A fitted model's guesses:

Ti₂GeN (No. 166)
functional: ML-r²SCAN+D4
bulk modulus: 181 GPa

BiRhTb₄ (No. 15)
functional: ML-r2SCAN meta-GGA
bulk modulus: 56 GPa

Gd₄B₄O₁₁F₂ (No. 8)
functional: ML-r2SCAN meta-GGA
bulk modulus: 142 GPa

Sc₈Rh₄Ti₃ (No. 225)
functional: ML-r2SCAN meta-GGA
bulk modulus: 104 GPa